Neural-network predictions for materials that may not exist (not simulated directly).

When HfNbCAs in P6̄m2 is calculated with ML-r2SCAN, the minimum unscreened plasma energy over polarizations is 2.21 eV.